SrSnO2(11-1) slab (space group C2/c) by ML-r2SCAN → surface energy 0.44 J/m2
Sr2V3Mo9(102) slab (space group I-4) by ML-r2SCAN → surface energy 1.85 J/m2
Nb3Co(101) slab (space group P2_1/m) by ML-r2SCAN → surface energy 2.52 J/m2
PbLa7GaBi7O24(01-1) slab (space group P1) by ML-r2SCAN → surface energy 0.62 J/m2
GeS2(110) slab (space group I-42d) by ML-r2SCAN → surface energy 0.50 J/m2
RbAlO2 (space group R-3m), (10-11) surface by ML-r2SCAN → surface energy 0.40 J/m2
LaOsAl2 (space group Cmcm), (132) surface by ML-r2SCAN → surface energy 1.28 J/m2
ScHf5N4 (space group C2/m), (010) surface by ML-r2SCAN → surface energy 2.09 J/m2